The following values are all machine-learning estimates of the named functional's results, rather than calculations or measurements. Some random noise has been added.

The ML-estimated r2SCAN functional places the bulk-to-interface transfer energy (dopant energy at the best interface site minus that in the semiconductor) for the O interstitial at the junction of amorphous Tb2O3 and Si(001) (remark: an idealized interface; a learned potential made the glass) at about -2.24 eV.
ML-estimated r2SCAN solute segregation energy (energy with the dopant at its preferred interface site less that with it in the semiconductor) for the NiAs2/Si(001) heterointerface hosting interstitial Zn (remark: an idealized interface): about -2.4 eV.
For substitutional Ge on the Ca site and La occupying one Ca site side by side in CaF2, the association energy (energy released on pairing, with all species neutral) expected from ML-estimated HSE06 is 1.4 eV.
According to ML-estimated HSE06, the pair binding energy (energy of the isolated neutral defects minus that of the neutral pair) for N substituting for O with an extra Pt atom between lattice sites as its nearest neighbour in bixbyite Sc2O3 equals about 4.2 eV.
With the ML-estimated r2SCAN functional, the interfacial work of separation (both surfaces relaxed, impurity retained by the one that binds it more strongly) for ZrSiO4(101) (zircon structure) covered first with 7.6 C atoms per square nanometre and then with Rh(001) (remark: not checked against measurements) works out to about 0.75 J/m².
